Properties predicted by machine learning for known or invented materials (not simulated directly):

ML-r2SCAN and r2SCAN+rVV10 run on Ca2GeO4 (Ama2) finished: static relative permittivity = 10.0
ML-r²SCAN run on PbZrO3 (P4mm) finished: static relative permittivity = 64.8
ML-r²SCAN run on ZnIn2S4 (Fd-3m) finished: static relative permittivity = 12.8
ML-r²SCAN run on Sr4RuNbO8 (Cmmm) finished: static relative permittivity = 21.9
ML-r2SCAN and r2SCAN+rVV10 run on ScSnS3 (C2/m) finished: static relative permittivity = 27.7
ML-r2SCANh run on ScIn4N5 (I4/m) finished: static relative permittivity = 41.2
ML-HSEsol run on K2Re3S6 (P4122) finished: static relative permittivity = 9.3
ML-r2SCAN+U and HSE06 run on YCrSiO5 (Pbam) finished: static relative permittivity = 11.1
ML-r2SCAN and PBEsol+U run on Fe2ZnHgS4 (Pmn21) finished: static relative permittivity = 13.1
ML-r²SCAN run on CaCdAsF (P4/nmm) finished: static relative permittivity = 21.7
ML-r²SCAN run on Hf9Be6Sn2P2O33 (P1) finished: static relative permittivity = 14.4
ML-r2SCANh run on KBaPuO4 (I4mm) finished: static relative permittivity = 16.5